1. amorphous Te47Si46Ge7: ML-r²SCAN with HSE06's shift (remark: a learned potential made the glass; this method failed a lab check) predicted Tauc band gap 1.01 eV
2. La3Ga5HfO14 (P321): ML-r2SCAN hole effective mass 4.8 m_0
3. TiRe/H-terminated diamond(100) interface: ML-r²SCAN with HSE06 band edges (remark: this method failed a lab check) Φ_Bn 4.69 eV
4. 3C-Ag, dilute Sn impurity: ML-r2SCAN impurity solution energy relative to its pure element 0.04 eV
5. amorphous K2O-SiO2-SnO2 (33.5 mol% SnO2 and 24.2 mol% K2O, balance SiO2): ML-r²SCAN with HSE06's shift (remark: a learned potential made the glass; this method failed a lab check) predicted Tauc band gap 3.83 eV
6. ZrAg/Ge(100) interface: ML-r²SCAN with HSE06 band edges (remark: this method failed a lab check) Φ_Bn 0.43 eV
7. Y2SbTe2 (Ibam, no. 72), (110) facet: ML-r2SCAN specific surface energy 0.44 J/m^2
8. amorphous Se59Ga19Si16S6: ML-HSE06 (remark: a learned potential made the glass) predicted E_g (without band tails) 2.58 eV
9. Sr2Mn9Al10Au4 (P1, no. 1), (-211) facet: ML-r2SCAN vacuum work function 3.82 eV
10. TaNb2Mo2 (Cmcm, no. 63): ML-r2SCAN predicted E_gap 0.00 eV
11. Ca4SiGe3As6P2 (P-1, no. 2), (001) facet, from the bulk band edges: ML-HSE06 ionization potential (IP) 4.90 eV
12. CaB3O3(OH)5·5H2O (P-1, no. 2), (001) facet: ML-r²SCAN+rVV10 ionization potential (IP) 6.33 eV